Neural-network predictions for materials that may not exist

Calculations on monoclinic NaAuO4 [No. 14] with ML-r2SCAN+rVV10 yield a shear modulus G of 22.1 GPa.